Surrogate-model predictions

film of Ru(101̄1) on La₂SiO₅(100) by ML-r²SCAN+rVV10 (remark: this method failed a lab check: work of separation) → ideal work of separation 1.3 J/m2
Pm-3m NbIr3(110) on Pnma NiGe(101) by ML-r²SCAN+rVV10 → ideal work of separation 4.24 J/m2
film of TiAlN₂(001) [rock salt (100)] on Pd₁₃Te₃(100) by ML-r²SCAN+rVV10 → ideal work of separation 2.64 J/m2
film of Mo₂GaC(0001) on IrO₂(101) by ML-r²SCAN+rVV10 → ideal work of separation 5.03 J/m2
film of Pb(110) on Ga(100) by ML-r²SCAN+rVV10 → ideal work of separation 1.04 J/m2
film of LiGa(100) on LaNi₂(111) by ML-r²SCAN+rVV10 → ideal work of separation 2.01 J/m2
film of CdCl₂(0001) on RbHoS₂(0001) by ML-r²SCAN+rVV10 → ideal work of separation 0.17 J/m2
film of GaF₃(011̄2) on 4H SiC(0001)A by ML-r²SCAN+rVV10 → ideal work of separation 2.42 J/m2
film of HfC(100) on ScAs(100) by ML-r²SCAN+rVV10 → ideal work of separation 1.06 J/m2
film of KBr(100) on CsHgF₃(100) by ML-r²SCAN+rVV10 → ideal work of separation 0.94 J/m2
film of YNi₂(111) on HfRu(100) by ML-r²SCAN+rVV10 → ideal work of separation 3.84 J/m2
film of Hf₂Ge(101) on CoSn₂(101) by ML-r²SCAN+rVV10 → ideal work of separation 2.88 J/m2
film of Co₂Si(101) on ZrSi₂(021) by ML-r²SCAN+rVV10 → ideal work of separation 4.19 J/m2
R-3m Ti8C5(0001) on Pm-3m LaB6(111) by ML-r²SCAN+rVV10 → ideal work of separation 3.96 J/m2
Pnma TiB(001) on P-421m BaS3(001) by ML-r²SCAN+rVV10 (remark: this method failed a lab check: work of separation) → ideal work of separation 2.96 J/m2
CuZn(110) coating on MgTiO₃(101̄4) (ilmenite type) by ML-r²SCAN+rVV10 (remark: this method failed a lab check: a work of adhesion's change between two substrates) → ideal work of separation 0.89 J/m2